amorphous Ba0.7Dy0.3O1.59N0.18 on GaN was studied in ML-r²SCAN with hybrid band edges (remark: a learned potential made the glass; this method failed a lab check; 4f levels left out), where its electron barrier from GaN into Ba<sub>0.7</sub>Dy<sub>0.3</sub>O<sub>1.59</sub>N<sub>0.18</sub> equals 1.02 eV.
Within ML-DFT-r2SCAN, an In2 Mn1 Pd8(101) slab (C2/m) is found to have a work function Φ of 4.59 eV.
As5 Sc6 Se1 (P-6m2) was studied in ML-DFT-r2SCAN, where its Drude plasma frequency equals 2.93 eV.
Within ML-r²SCAN+rVV10, a neutral W vacancy defect in Cs1 Rb1 Se4 W1 (P2<sub>1</sub>/m) (W-rich chemical potentials) is found to have a ΔE<sub>f</sub> of 3.86 eV.
Er2 O6 Se1 (Pnnm) was studied in ML-DFT-r2SCAN (remark: without LO-TO splitting), where its highest Γ-point phonon frequency equals 780 cm^-1.
Within ML-r²SCAN+rVV10, amorphous 91.8HfO<sub>2</sub>·3.1Ta<sub>2</sub>O<sub>5</sub>·5.2SiO<sub>2</sub> (remark: a learned potential made the glass) is found to have a gravimetric density of 9.08 g/cm^3.
Ag1 As1 F6 O2 Se1 (P4mm) was studied in ML-DFT-r2SCAN, where its formation enthalpy equals -1.63 eV/atom.
the 6H-SiC (0001)/HfIr<sub>3</sub> interface was studied in ML-DFT-r2SCAN, where its energy per unit interface area equals 1.35 J/m2.
Within ML-DFT-HSE06, Be1 F2 Se2 Zn2 (P-4m2) is found to have a predicted E<sub>g</sub> of 2.92 eV.
Within ML-r²SCAN with HSE06 band edges, PtSn on O-terminated diamond(111) (remark: this method failed a lab check) is found to have an n-type barrier height of 4.12 eV.
Within ML-DFT-r2SCAN, Al1 Cs1 Fe1 H6 (P312) is found to have an electron effective mass of 1.27 m0.
Within ML-DFT-r2SCAN, amorphous 88.3SiO<sub>2</sub>·10.1Ta<sub>2</sub>O<sub>5</sub>·1.7Y<sub>2</sub>O<sub>3</sub> (remark: a learned potential made the glass) is found to have an E<sub>form</sub> of -2.95 eV/atom.
Within ML-r²SCAN+rVV10, Re(0001) on BaO-ended BaTiO3(001) (cubic perovskite structure) (remark: this method failed a lab check) is found to have a work of separation W<sub>sep</sub> of 0.67 J/m2.
Ba2 Ge3 S8 (C2/m) was studied in ML-r²SCAN+rVV10 (remark: without LO-TO splitting), where its highest Γ-point phonon frequency equals 409 cm^-1.
Cr2Mn3Al (P4/mmm) was studied in ML-DFT-r2SCAN, where its formation enthalpy equals -0.11 eV/atom.
K1 Rb1 Se1 (P-31m) was studied in ML-r²SCAN+rVV10, where its predicted E<sub>g</sub> equals 2.38 eV.
Within ML-r²SCAN+U, Co3 Ge1 O6 (R3) is found to have a bulk modulus B<sub>0</sub> of 242 GPa.
O12 Rb2 Sn1 Te3 (R-3m) was studied in ML-DFT-r2SCAN, where its electron effective mass equals 0.34 m0.
Within ML-r²SCAN+rVV10 with HSE06 band edges, the Sc<sub>2</sub>C (01-11) [P-3m1]/Sr<sub>2</sub>TiO<sub>4</sub> (001) [I4/mmm] interface (remark: this method failed a lab check) is found to have an n-type barrier height of -0.12 eV.
Ba0.5Pb0.5TiO3/AgNbO3 on KTa0.5Sb0.5O3(001) was studied in an ML model of a dielectric-dependent hybrid with spin–orbit coupling (remark: this method failed a lab check), where its electron barrier from Ba<sub>0.5</sub>Pb<sub>0.5</sub>TiO<sub>3</sub> into AgNbO<sub>3</sub> equals -0.40 eV.
Mn2 P12 W1 (Fm-3c) was studied in ML-DFT-HSE06, where its predicted E<sub>g</sub> equals 0.00 eV.
Within ML-DFT-r2SCAN, Y2Ni3PdGe4 (P-4m2) is found to have a formation enthalpy of -0.74 eV/atom.
amorphous Ta<sub>46</sub>Co<sub>39</sub>B<sub>15</sub> was studied in ML-DFT-r2SCAN (remark: a learned potential made the glass; the modulus is about 15% above a fully relaxed glass's), where its elastic modulus (E) equals 184 GPa.
CaIn2Te4 (Cccm) was studied in ML-r²SCAN+rVV10 (remark: without LO-TO splitting), where its highest Γ-point phonon frequency equals 202 cm^-1.